Surrogate-model predictions

Se hopping via vacancies in ZnO [P63mc] (wurtzite, on O's site, paired with a vacancy of O, charge 0) was studied in estimated r2SCAN, where its long-range migration barrier equals 2.76 eV. Within estimated HSE06, N on Si's site next to interstitial Mn in silicon is found to have a binding energy in the neutral charge state of 2.29 eV. Within ML-HSE06, the Fe_Zn-Mn_Zn pair in zinc-blende ZnSe (remark: shallow levels aren't counted) is found to have a transition level above valence band (+1/0) of 0.36 eV. Substitutional Zr on the B sublattice diffusing with a B vacancy in the +2 charge state in zinc-blende BAs was studied in ML-predicted r2SCAN, where its migration enthalpy equals 4 eV. Within surrogate HSE06, the 1NN complex of interstitial Ni with P occupying one Se site in bulk 2H-WSe2 (remark: shallow levels aren't counted) is found to have a location of ε(0/-1) above the valence band edge of 1.19 eV. Within ML-HSE06, the +4 state of interstitial Mo in Sc2O3 [Ia-3] (bixbyite) is found to have an activation energy for migration of 2.3 eV. Vacancy-mediated N_As (V_As partner) [+1] in AlAs (zinc-blende) was studied in ML-HSE06, where its hopping barrier for long-range diffusion equals 2.72 eV. Within ML-predicted HSE06, the C_O-Li_i complex in quartz (SiO2) [P3221] is found to have a complex binding energy, C_O(-1) + Li_i(+1) → C_O–Li_i(0) of 1.79 eV. Within ML-HSE06, Al on In's site next to Zn on In's site in zinc-blende InP is found to have a complex binding energy with E_F at the valence band's top of -0.03 eV. A vacancy of Hf next to interstitial Be in monoclinic HfO2 was studied in ML-estimated HSE06, where its binding energy associated with v_Hf(-1) + Be_i(+2) → v_Hf–Be_i(+1) equals 2.73 eV. Within ML-estimated HSE06, a complex of a Co atom at an interstitial site and an extra, interstitial N atom in orthorhombic Si2N2O (remark: shallow levels aren't counted) is found to have a -1/-2 level, VBM-referenced of 4.83 eV. Within ML-HSE06, the interstitial Co atom [+2] in α-Al2O3 is found to have a migration energy of 3.06 eV. Within ML-HSE06, the Cl_N-H_i pair in wurtzite GaN is found to have a neutral complex dissociation energy of 2.13 eV. The 1NN complex of the Be interstitial with a single In atom replacing Ge in germanium was studied in surrogate HSE06, where its binding energy (positive if they attract) (between neutral defects) equals 0.88 eV. Within surrogate HSE06, the O_C-Fe_i complex in diamond (C) is found to have a binding energy for O_C(+1) + Fe_i(+1) → O_C–Fe_i(+2) of 1.37 eV. Within ML-estimated HSE06, Na on Zr's site next to interstitial Cu in m-ZrO2 is found to have a complex binding energy for total charge -2 of 1.21 eV. Fe migration by the interstitial mechanism in BeO [P63mc] (wurtzite, charge +3) was studied in ML-estimated HSE06, where its kinetic barrier to long-range diffusion equals 1.53 eV. Arsenic in place of one molybdenum atom paired with tin in place of one molybdenum atom in 2H-MoS2 was studied in ML-estimated HSE06, where its pair binding energy at total charge -1 equals 0.52 eV. Within surrogate HSE06, cobalt migration by the interstitial mechanism in Y2O3 [Ia-3] (bixbyite, charge +3) is found to have an energy barrier for diffusion (excluding formation) of 1.67 eV. Within ML-HSE06, As at a site normally held by N next to Na occupying one Al site in wurtzite AlN (remark: shallow levels aren't counted) is found to have a +3/+2 thermodynamic level (from VBM) of 0.84 eV. Within ML-estimated HSE06, Cr at an interstitial site and a single Sc atom replacing C on neighbouring sites in 4H-SiC (remark: shallow levels aren't counted) is found to have a transition level for +1/0 relative to the VBM of 1.97 eV. Within ML-estimated HSE06, Ge replacing a B atom next to Ta in place of one B atom in cubic BN (remark: shallow levels aren't counted) is found to have a +1/0 level relative to the VBM of 4.45 eV. The interstitial Cu atom in charge state 0 in HfSiO4 [I41/amd] (zircon-type) was studied in ML-predicted r2SCAN, where its migration barrier equals 0.17 eV. The Y_Ga substitutional defect with Cl at an interstitial site as its nearest neighbour in CuAu-I ordered InGaAs2 [P-4m2] (an ordered alloy) was studied in ML-HSE06, where its binding energy (positive if they attract) (Y_Ga(0) + Cl_i(-1) → Y_Ga–Cl_i(-1)) equals 0.35 eV. Ta interstitial in charge state +2 in rhombohedral LaAlO3 was studied in ML-estimated r2SCAN, where its migration barrier equals 1.89 eV. Within estimated HSE06, a single Ni atom replacing Mg with P at a site normally held by O as its nearest neighbour in rock-salt MgO is found to have a binding energy of the pair in charge state -3 of 0.34 eV. Within estimated HSE06, the first-neighbour pair formed by In occupying one Zn site and C occupying one Te site in cubic ZnTe is found to have a binding energy for E_F pinned at mid-gap of 0.96 eV. Within surrogate HSE06, the interstitial Re atom in charge state +3 in GaP [F-43m] (zinc-blende) is found to have a migration enthalpy of 1.81 eV. Mo on La's site next to Sn on La's site in hexagonal La2O3 [P-3m1] was studied in estimated HSE06 (remark: shallow levels aren't counted), where its -5/-6 charge-state transition energy above the VBM equals 5.27 eV. Within ML-HSE06, Na substituting for Zn beside B at an In site in InGaZnO4 [P2/m] (an ordered alloy) (remark: shallow levels aren't counted) is found to have a charge transition level (+1/0) below the conduction band minimum of 2.58 eV. Within estimated HSE06, the Ba_Ge-Br_O pair in rutile GeO2 [P42/mnm] is found to have a pair binding energy (Ba_Ge(+1) + Br_O(+1) → Ba_Ge–Br_O(+2)) of 1.01 eV. Hf on the In site next to a V_O vacancy in bixbyite In2O3 was studied in ML-predicted HSE06, where its binding energy (positive if they attract) (Hf_In(+1) + v_O(+1) + e⁻ → Hf_In–v_O(+1)) equals -0.56 eV.